## Sn (space group No. 139), dilute-limit Ga incorporation
ML-r2SCAN meta-GGA results
solution energy referenced to the solute's elemental chemical potential: 0.34 eV